Machine-learning estimates, not calculations

P63/m Nb3S4(10-10) on P6222 NbGe2(10-10) / surrogate r2SCAN+rVV10 / work of separation per unit area 2.3 J m-2
C2/m Ni3Sn4(001) on P-6m2 NbN(10-10) / surrogate r2SCAN+rVV10 / work of separation per unit area 1.95 J m-2
fcc thorium(111) on top of cubic ScAuSn(110) / surrogate r2SCAN+rVV10 (remark: this method failed a lab check: work of separation) / work of separation per unit area 2.6 J m-2
P-6m2 LiPd(10-11) on R-3m Y2C(0001) / surrogate r2SCAN+rVV10 / work of separation per unit area 2.22 J m-2
cubic Nb3Pt(100) on top of hexagonal niobium nitride (10-12) / surrogate r2SCAN+rVV10 / work of separation per unit area 4.25 J m-2
P2/c InNbO4(010) on R-3c Ga2O3(01-12) / surrogate r2SCAN+rVV10 / work of separation per unit area 2.13 J m-2
sodium(110) on yttrium orthovanadate (110) (zircon structure) / surrogate r2SCAN+rVV10 (remark: this method failed a lab check: a work of adhesion's change between two substrates) / interface separation energy 0.7 J m-2
rhodium(111) on calcium molybdate (112) (scheelite structure) / surrogate r2SCAN+rVV10 (remark: this method failed a lab check: a work of adhesion's change between two substrates) / interface separation energy 0.81 J m-2
trigonal tantalum hemicarbide (10-10) on top of cubic indium phosphide (100) / surrogate r2SCAN+rVV10 (remark: this method failed a lab check: work of separation) / work of separation per unit area 3.4 J m-2
cubic zirconium dodecaboride (100) on top of rock-salt potassium fluoride (100) / surrogate r2SCAN+rVV10 (remark: this method failed a lab check: work of separation) / work of separation per unit area 0.7 J m-2
P6/mmm NbAu2(10-11) on Fm-3m Ca(110) / surrogate r2SCAN+rVV10 / work of separation per unit area 2.53 J m-2
Cmcm ZrTe5(010) on P6/mmm YbSi2(11-20) / surrogate r2SCAN+rVV10 / work of separation per unit area 0.56 J m-2
CrB-type nickel monoboride (010) on top of orthorhombic ruthenium diantimonide (010) / surrogate r2SCAN+rVV10 (remark: this method failed a lab check: work of separation) / work of separation per unit area 1.53 J m-2
cubic iridium(100) on top of α-Pt2Si(100) / surrogate r2SCAN+rVV10 / work of separation per unit area 4.31 J m-2
hexagonal boron nitride (0001) on top of β-Ag2MoO4(110) / surrogate r2SCAN+rVV10 / work of separation per unit area 0.4 J m-2
orthorhombic Nb3B4(001) on top of hexagonal palladium silicide (0001) / surrogate r2SCAN+rVV10 / work of separation per unit area 4.19 J m-2
monoclinic molybdenum dioxide (100) on top of monoclinic Sr2Ru3O10(100) / surrogate r2SCAN+rVV10 / work of separation per unit area 1.62 J m-2
hexagonal Ta5N6(0001) on top of rhombohedral titanium(III) oxide (0001) / surrogate r2SCAN+rVV10 / work of separation per unit area 4.73 J m-2
antifluorite dirhodium phosphide (110) on top of hexagonal zirconium diboride (10-11) / surrogate r2SCAN+rVV10 / work of separation per unit area 3.4 J m-2
tetragonal NbPd3(112) on top of cubic iron rhodium (111) / surrogate r2SCAN+rVV10 / work of separation per unit area 3.62 J m-2
antimony(0001) on dititanium nitride (101) (anti-rutile structure) / surrogate r2SCAN+rVV10 (remark: this method has passed no lab check, and failed one on pairs that react) / interface separation energy 1.97 J m-2
orthorhombic Pd3B(001) on top of tetragonal niobium tetratelluride (110) / surrogate r2SCAN+rVV10 / work of separation per unit area 1.43 J m-2
P63/mmc Be(0001) on P4/mmm MnPt(110) / surrogate r2SCAN+rVV10 / work of separation per unit area 3.78 J m-2
hcp osmium(0001) on top of tetragonal Zr2Ni(101) / surrogate r2SCAN+rVV10 / work of separation per unit area 4.7 J m-2
Fd-3m YRh2(110) on P63/mmc Ti2AlN(0001) / surrogate r2SCAN+rVV10 / work of separation per unit area 4.7 J m-2
CsCl-type YbPd(111) on top of α2-Ti3Al(0001) / surrogate r2SCAN+rVV10 / work of separation per unit area 3.22 J m-2
P4/nmm CuMnAs(001) on Fm-3m LaS(100) / surrogate r2SCAN+rVV10 / work of separation per unit area 1.67 J m-2
tantalum nitride (10-11) [P-62m] on top of cubic strontium oxide (100) / surrogate r2SCAN+rVV10 (remark: this method failed a lab check: work of separation) / work of separation per unit area 1.28 J m-2
orthorhombic zirconium digermanide (021) on top of cubic ytterbium(100) / surrogate r2SCAN+rVV10 / work of separation per unit area 2.28 J m-2
cubic SrTl(111) on top of rhombohedral diyttrium carbide (0001) / surrogate r2SCAN+rVV10 / work of separation per unit area 1.72 J m-2
Fm-3m YB12(100) on Pm-3m LaAlO3(100) / surrogate r2SCAN+rVV10 (remark: this method failed a lab check: work of separation) / work of separation per unit area 2.07 J m-2
hexagonal nickel antimonide (10-10) on top of columbite magnesium niobate (100) / surrogate r2SCAN+rVV10 (remark: this method failed a lab check: work of separation) / work of separation per unit area 0.59 J m-2